# Predictions of a model fitted to DFT for materials that may not exist (not calculations)

Calculations on Co3Ga2Sn2 (Immm) with ML-r²SCAN yield a plasma frequency ωp of 3.7 eV.
Calculations on tetragonal Ni6AgCa (P4/mmm, No. 123) with ML-r²SCAN yield a plasma frequency ωp of 4.3 eV.
Calculations on orthorhombic Ga4Au5Ba2 (Fmmm, No. 69) with ML-r²SCAN yield a plasma frequency ωp of 3.9 eV.
With ML-r²SCAN, we obtain for Ba2Pd8P (Cmmm) a plasma frequency ωp of 3.0 eV.
With ML-r²SCAN, we obtain for YMnRuSi2 (I-4m2) a plasma frequency ωp of 3.6 eV.
Calculations on Mn6Ga5 (C2/m) with ML-r²SCAN yield a plasma frequency ωp of 2.4 eV.
With ML-r2SCAN+rVV10, we obtain for orthorhombic Ag6GaZnSr4Sb8 (Pmmm, No. 47) a plasma frequency ωp of 3.8 eV.
With ML-r²SCAN, we obtain for tetragonal HfMgB3Pb (P4/m, No. 83) a plasma frequency ωp of 4.4 eV.
Calculations on monoclinic Sn2Ba2Sb2P (C2/m, No. 12) with ML-r2SCAN+rVV10 yield a plasma frequency ωp of 2.6 eV.
With ML-r²SCAN, we obtain for trigonal Co2Fe2Ga3Mn2B3 (P-3m1, No. 164) a plasma frequency ωp of 2.6 eV.
With ML-r²SCAN, we obtain for rhombohedral IrNi3Mg2 (R-3m, No. 166) a plasma frequency ωp of 4.1 eV.
Calculations on hexagonal AuPt2PdFe2In4 (P63/mmc, No. 194) with ML-r²SCAN yield a plasma frequency ωp of 4.0 eV.
Calculations on Ag2GaH2F8 (C2/m) with ML-r2SCAN+U yield a plasma frequency ωp of 1.0 eV.
With ML-r²SCAN, we obtain for monoclinic Ir2ErTbC3 (C2/m, No. 12) a plasma frequency ωp of 3.2 eV.
With ML-r²SCAN, we obtain for tetragonal PtRh3Y2Si4 (P-4m2, No. 115) a plasma frequency ωp of 4.2 eV.
With ML-r²SCAN, we obtain for orthorhombic Ga2Mn3Zr7C3 (Cmm2, No. 35) a plasma frequency ωp of 1.7 eV.
With an ML model of the bands' velocities (r2SCAN, with PBEsol's spin-orbit correction), we obtain for triclinic La3B6Pd8C4 (P1, No. 1) an unscreened plasma frequency ωp from the r²SCAN functional of 2.8 eV.
Calculations on monoclinic ScY2CeSe4 (P2/m, No. 10) with ML-r²SCAN yield a plasma frequency ωp of 4.6 eV.
With ML-r²SCAN, we obtain for hexagonal In2AlCa6 (P-62m, No. 189) a plasma frequency ωp of 2.6 eV.
With ML-r2SCAN, from the Fermi surface, we obtain for hexagonal RhPm2Si3 (P6/mmm, No. 191) a ⟨ωp⟩ of 3.0 eV.
With ML-r²SCAN, we obtain for monoclinic Zn8ScMg4HfSr3 (Pm, No. 6) a plasma frequency ωp of 3.3 eV.
With ML-r²SCAN, we obtain for tetragonal GaPtZn2 (P4/mmm, No. 123) a plasma frequency ωp of 7.7 eV.
Calculations on Nb9Te8 (P1) with ML-r²SCAN yield a plasma frequency ωp of 1.2 eV.
Calculations on monoclinic PtNiGa4 (C2/c, No. 15) with ML-r²SCAN yield a plasma frequency ωp of 5.3 eV.